Properties predicted by machine learning for real and hypothetical materials (not calculations)

Rb4Tl14ZnFe3 (space group R-3) by ML-PBEsol + SOC -> electron-phonon resistivity at 300 K 143 μΩ cm
RbTbO2 (space group R-3m), (10-17) surface by ML-r²SCAN (remark: 4f levels left out) -> valence band maximum below the vacuum level 3.21 eV
amorphous Sb47Mg34Bi13Zn6 oxide by ML-r²SCAN (remark: a learned potential made the glass) -> static dielectric constant 14.7
AlGaAs2 (001)/Nb6C5 interface by ML-r2SCAN with HSE06 band edges (remark: this method failed a lab check) -> n-type SBH 0.75 eV
Co3Al2Si3O12 (space group Ia-3d) by ML-r2SCAN+U -> electron effective mass 17.0 m₀
Tl2TiAs2MoO11 (space group #15) by ML-r²SCAN -> formation energy -1.83 eV per atom
VCoPtF9 (vanadium cobalt platinum fluoride) (space group #12), neutral point defect v_F, F-rich by ML-r2SCAN+U -> E_f 3.29 eV
In0.375Ga0.625As0.8125Sb0.1875/InP interface, pseudomorphic on AlSb(001) by ML-HSE06 + SOC (remark: this method failed a lab check) -> band offset CBM(InP) − CBM(In0.375Ga0.625As0.8125Sb0.1875) 0.36 eV